# Surrogate-model predictions for possibly hypothetical materials

silicon-arsenic-selenium glass (13 at.% Si, 16 at.% As and 71 at.% Se) by ML-r²SCAN+D3 (remark: a learned potential made the glass) => estimated electronic band gap ignoring tail states 1.86 eV
Ce(001) on LaScO3(001) (orthorhombic perovskite structure) by ML-r²SCAN+rVV10 with HSE06 band edges => Schottky barrier Φ<sub>n</sub> 1.30 eV
CuAlO(SbO<sub>4</sub>) [Pnma, orthorhombic] by ML-r²SCAN+U => estimated E<sub>gap</sub> 2.19 eV
TlU<sub>2</sub>O<sub>6</sub> [Imma, orthorhombic] by ML-r²SCAN+U => CBM effective mass 20.5 mₑ
Sr<sub>3</sub>Tb<sub>4</sub>Nd<sub>2</sub>Pd<sub>3</sub>W<sub>3</sub>O<sub>28</sub> [P1, triclinic] by ML-r²SCAN, quasi-harmonic to first order => direction-averaged linear expansion coefficient α<sub>L</sub>(300 K) computed with the r2SCAN functional 8.4 10⁻⁶/K
Ga(IO3)3 [P63], N on O's site by ML-HSE (remark: further charges may be stable) => (0/+) thermodynamic transition level above the valence band edge 1.65 eV
MnV<sub>4</sub>S<sub>8</sub> [F-43m, cubic], temperature: 300 by ML-r²SCAN+rVV10 => r2SCAN-BTE orientationally averaged lattice thermal conductivity at room temperature in the isotopically pure limit 11.7 W m-1 K-1
Sc<sub>9</sub>Ga<sub>2</sub>MoRh<sub>39</sub> [P4mm, tetragonal] by ML-r²SCAN+rVV10 => modulus of elasticity in shear 112 GPa
HfSn on ZnTe(001) by ML-r²SCAN => interface energy 0.46 J/m^2
orthorhombic ruthenium diantimonide (010) covered by trigonal SrMg<sub>2</sub>Sb<sub>2</sub>(10-11) by ML-r²SCAN+rVV10 with HSE06 band edges => valence band offset ΔE<sub>v</sub> (positive if lower in RuSb<sub>2</sub>) 0.32 eV
amorphous Fe39Si33Co28 by ML-r²SCAN (remark: a learned potential made the glass; the modulus is about 15% above a fully relaxed glass's) => E 177 GPa
monoclinic lutetium pyrosilicate (110)/tetragonal tin monoxide (001) by ML-r²SCAN+rVV10 (remark: this method failed a lab check) => interfacial work of separation 0.38 J/m^2
I-4 Ni3P(110) on Pnma Sb2Se3(100) by ML-r²SCAN+rVV10 (remark: this method failed a lab check) => interfacial work of separation 0.92 J/m^2
Sc2Zr5O13 [P1] by ML-r²SCAN => CBM effective mass 4.0 mₑ
Ti<sub>8</sub>Ge<sub>3</sub>Ir<sub>10</sub> [R3c, rhombohedral], (11-20) surface plane by ML-r²SCAN => WF 4.26 eV
Sr(001) on Mo2N(101) (anti-anatase structure) by ML-r²SCAN+rVV10 (remark: this method failed a lab check) => interfacial work of separation 1.87 J/m^2